Learned estimates of DFT results for known or invented materials

When the interface of β-Ga<sub>2</sub>O<sub>3</sub> with β-(Al<sub>x</sub>Ga<sub>1−x</sub>)<sub>2</sub>O<sub>3</sub> (x = 0.125) (substrate: β-Al<sub>0.75</sub>In<sub>0.5</sub>Ga<sub>0.75</sub>O<sub>3</sub>(−201)) is calculated with an ML model of a dielectric-dependent hybrid + spin-orbit coupling (remark: this method failed a lab check), the ΔE<sub>v</sub> (β-Ga<sub>2</sub>O<sub>3</sub> relative to β-Al<sub>0.25</sub>Ga<sub>1.75</sub>O<sub>3</sub>) is 0.0 eV. We ran ML-r2SCAN with HSE06 band edges on a film of LaZn<sub>5</sub> on Si(100), with Cl segregation (remark: this method failed a lab check) and found that its n-type Schottky barrier is 0.4 eV. When Mg on Al's site in SrAl2S4 [Fddd] is calculated with ML-r2SCAN with HSE06 band edges (remark: further charges may be stable), the (0/-) CTL above the VBM is 1.0 eV. We ran ML-r2SCAN on (Sc,Mo)O<sub>x</sub>-inserted amorphous SiO<sub>2</sub>/HfO<sub>2</sub> (inserted cations: 50% Sc, 50% Mo) (remark: a learned potential made the glass; this method failed a lab check; the HfO2 is largely crystalline) and found that its threshold voltage shift ΔV<sub>th</sub> is -0.17 V. When LuScTe<sub>3</sub> [Cc] is calculated with ML-r2SCAN+rVV10, the compression modulus is 37 GPa. When Lu<sub>3</sub>GaO<sub>6</sub> [Cmc2<sub>1</sub>] is calculated with ML-HSE06 with spin-orbit coupling where it matters, over all directions, the CBM effective mass is 0.4 m₀. We ran ML-r2SCAN+rVV10 on Sc5PtSb2 [Pnma] and found that its shear modulus is 46 GPa. We ran ML-r2SCAN on Ba<sub>2</sub>NaMnF<sub>8</sub> [P-1] and found that its CBM effective mass is 24 m₀. We ran ML-r2SCAN with HSE06 band edges on a vacant calcium site in BaCaGe [P-1] (at the chemical potential limit most favorable to the defect) (remark: further charges may be stable) and found that its formation energy with the Fermi level at midgap is 1.4 eV. We ran ML-r2SCAN on GaBiHf<sub>2</sub>O<sub>7</sub> [P2<sub>1</sub>] and found that its directionally averaged lattice thermal conductivity κ<sub>l</sub> at 300 K for a monoisotopic composition (Peierls–Boltzmann equation, r2SCAN) is 2.2 W/mK. When a TiSi<sub>3</sub>(116) slab [I4/mmm] is calculated with ML-PBEsol, the E<sub>vac</sub> − E<sub>F</sub> is 4.4 eV. We ran ML-r2SCAN on Rh<sub>3</sub>Ni/Al<sub>2</sub>O<sub>3</sub> (remark: a learned potential made the glass; this method failed a lab check) and found that its metal gate effective work function is 4.8 eV.